Estimates, from a fitted model

# ML-estimated static dielectric constant; ML-estimated Debye characteristic temperature [K]; ML-estimated elastic modulus [GPa]; ML-estimated E_g [eV]; ML-estimated shear modulus [GPa]
Fm-3m BaSrYbNbCe0.018O6.04: 34.2 406 180 3.91 70
Pnma GdTiNbO6: 35.9 479 180 3.63 69
NdPb6IO7: 21.9 172 49 2.46 19.1
Nd0.05La3.95Si3S6O6: 13.8 339 100 4.17 37.2
InTiTaO6: 36.9 517 240 3.53 92
ErCuO3: 14.1 417 170 1.50 66
Ba2O3: 17.4 274 77 3.51 29.6
Pbcn YbTiNbO6: 26.8 485 200 3.77 76